Approximate values from a learned model for possibly hypothetical materials (not first-principles results).

When the Ce-Zn-Ga compound CeZnGa (P63/mmc) is calculated with ML-DFT-r2SCAN, the C33 is 81 GPa.
We ran ML-DFT-r2SCAN on tantalum rhodium antimonide (TaRh6Sb) (P4/mmm) and found that its C33 is 367 GPa.
When YRh4B (P6/mmm) is calculated with ML-DFT-r2SCAN, the C33 is 356 GPa.
We ran ML-DFT-r2SCAN on SbV4Bi8 (P63/mmc) and found that its C33 is 91 GPa.
We ran ML-DFT-r2SCAN on the Mn-Ni-Pt compound MnNi2Pt8 (C2/m) and found that its C33 is 339 GPa.
We ran ML-DFT-r2SCAN on terbium ruthenium germanide (Tb2RuGe2) (C2/m) and found that its C33 is 182 GPa.
When Li4Cu3NiO7F (R3m) is calculated with ML-r2SCAN+U, the C33 is 184 GPa.
We ran ML-DFT-r2SCAN on Pr2Ni2In (Immm) and found that its C33 is 104 GPa.
When Sc6CrSb2 (P-62m) is calculated with ML-DFT-r2SCAN, the C33 is 102 GPa.
When Se4Sb2As (R-3m) is calculated with ML-r2SCAN+rVV10, the C33 is 44 GPa.
When the Fe-Cu-Co compound Fe5CuCo2 (I4/mmm) is calculated with ML-DFT-r2SCAN, the C33 is 254 GPa.
When Bi2Se2O (R-3m) is calculated with ML-r2SCAN+rVV10, the C33 is 42 GPa.
We ran ML-DFT-r2SCAN on Ca2V5Si6P2 (P63mc) and found that its C33 is 239 GPa.
We ran ML-r2SCAN+U on Mg8V5Fe2Bi2O22 (P1) and found that its C33 is 224 GPa.
We ran ML-r2SCAN+rVV10 on C10H8N6 (P21) and found that its C33 is 28 GPa.
We ran ML-r2SCAN+rVV10 on Li3CuS8 (R-3) and found that its C33 is 81 GPa.
When barium beryllium tantalum oxide (Ba3BeTa2O9) (P-3m1) is calculated with ML-DFT-r2SCAN, the C33 is 293 GPa.
We ran ML-DFT-r2SCAN on barium zinc tin silicide (Ba2Zn2SnSi) (P-6m2) and found that its C33 is 71 GPa.
When CsCoP3O9 (P-6c2) is calculated with ML-r2SCAN+U, the C33 is 121 GPa.
When the In-Ga-Ni-Rh compound In2Ga2NiRh3 (R3) is calculated with ML-DFT-r2SCAN, the C33 is 221 GPa.
We ran ML-r2SCAN+rVV10 on the Y-In-Bi compound Y8InBi5 (I-4) and found that its C33 is 119 GPa.
When ZrSc8MnSiB17 (P-3m1) is calculated with ML-DFT-r2SCAN, the C33 is 375 GPa.
When the Mg-Mn-In compound MgMn4In3 (I4/mmm) is calculated with ML-DFT-r2SCAN, the C33 is 94 GPa.
We ran ML-r2SCAN+U on strontium lanthanum cobalt oxide (Sr2LaCo3O9) (C2/c) and found that its C33 is 278 GPa.
When calcium gallium oxide (CaGa3O5) (Cmcm) is calculated with ML-r2SCAN+U, the C33 is 249 GPa.
When thulium nickel copper germanide (Tm2Ni3CuGe4) (Pmna) is calculated with ML-DFT-r2SCAN, the C33 is 200 GPa.
We ran ML-DFT-r2SCAN on Zr20Ga20Co10Sn3Bi2 (P2/m) and found that its C33 is 188 GPa.
When Sr5Sb2Bi (I4/mcm) is calculated with ML-DFT-r2SCAN, the C33 is 53 GPa.
We ran ML-DFT-r2SCAN on lanthanum magnesium tin fluoride (LaMgSnF) (C2) and found that its C33 is 89 GPa.
We ran ML-DFT-r2SCAN on the La-Nb-Ga-Sn compound La3Nb3Ga2Sn (Cmmm) and found that its C33 is 107 GPa.
When the Ti-Nb-Mo compound Ti3NbMo (P21/m) is calculated with ML-DFT-r2SCAN, the C33 is 213 GPa.
We ran ML-DFT-r2SCAN on the Sr-Nb-Ir compound Sr2NbIr3 (P63/mmc) and found that its C33 is 236 GPa.